All values below are estimates from a machine-learned model of what the named method would give, not calculations or measurements. Some random noise has been added.

With ML-predicted HSE06, the neutral-pair binding energy for the Sr-on-Ge substitution and B at an interstitial site side by side in Ge is 2.8 eV.
The pair binding strength (energy by which the neutral pair lies below its separate neutral constituents) that ML-predicted HSE06 assigns to Mg at a site normally held by Si and Y on the Si sublattice in adjacent positions in the Si lattice is 2.1 eV.
For one Pt atom in place of a host Si atom in the first coordination shell of one Na atom in place of a host Ge atom in SiGe (remark: all defects neutral), ML-predicted HSE06 gives the binding energy as about 1.50 eV.
ML-predicted HSE06 binding energy (cost of moving the two defects far apart, all species neutral) for the 1NN complex of an interstitial B atom with the Zn interstitial in Ge (Fd-3m): 1.86 eV.
The ML-predicted HSE06 neutral-interstitial binding energy for a dopant-vacancy complex of composition Mg3V in Si (Fd-3m) after capturing an interstitial Mn atom is 2.69 eV.
The predicted neutral-pair binding energy for a substitutional Au atom and Ge at a site normally held by Si in adjacent positions in the silicon lattice, using ML-predicted HSE06, is about -0.1 eV.
In the ML-predicted HSE06 description of silicon containing one Fe atom in an interstitial position and the F_i defect as nearest neighbours, the binding energy (cost of moving the two defects far apart, all species neutral) is 0.59 eV.
ML-predicted HSE06 predicts the defect-pair binding energy for a single Cr atom replacing Si next to substitutional Br on the Ge site in SiGe (F-43m) (remark: all defects neutral) to be 2.2 eV.
Q: What is the ML-predicted HSE06 neutral complex binding energy for the 1NN complex of an extra Ni atom between lattice sites with the Mg-on-Si substitution in SiGe? A: 1.3 eV.
ML-predicted HSE06 predicts the defect-defect binding energy for substitutional Pd on the Ge site as a nearest neighbour of substitutional As on the Ge site in SiGe (remark: all defects neutral) to be 1.25 eV.
This section concerns the Cr_i defect next to a single Cd atom replacing Si in silicon, whose binding energy (energy released when two neutral defects form a neutral pair) in ML-predicted HSE06 is about 2.0 eV.
Method: ML-predicted HSE06; property: binding energy (drop in energy from two distant neutral defects to one neutral pair); structure: a single Nb interstitial adjacent to an interstitial B atom in Si (Fd-3m); value: 1.91 eV.
System: a monovacancy with two S and two Mg substituted in its first shell in Ge; functional: ML-predicted HSE06; total neutral-cluster binding energy: about 6.21 eV.
Method: ML-predicted HSE06; property: pairing energy (isolated neutral defects minus neutral pair, positive if bound); structure: a single Al interstitial and a single S interstitial on neighbouring sites in SiGe; value: about 1.6 eV.
ML-predicted HSE06 puts the neutral binding energy (referenced to the two isolated neutral defects, positive if pairing is favoured) for a vacancy on the Ge sublattice adjacent to substitutional Sb on the Si site in SiGe, ordered as zinc blende (the real alloy is random) at about 1.72 eV.
The short answer is that the ML-predicted HSE06 pairwise binding energy for Ta on the Ge sublattice and Se occupying one Ge site in adjacent positions in the SiGe (F-43m) lattice (remark: all defects neutral) is 0.9 eV.
Turning to the C_i defect as a nearest neighbour of Mg on the Si sublattice in Si (Fd-3m) (remark: all defects neutral), the ML-predicted HSE06 pair binding energy amounts to 2.58 eV.
The ML-predicted HSE06 result for the pairwise binding energy of the first-neighbour pair formed by an interstitial vanadium atom and Ru on the Ge sublattice in SiGe, ordered as zinc blende (the real alloy is random) (remark: all defects neutral) is 2.1 eV.
